GaP6Pt (C2/c); ML-HSE06; predicted energy gap 0.00 eV
GaTaF6 (R-3); ML-HSE06; predicted energy gap 5.18 eV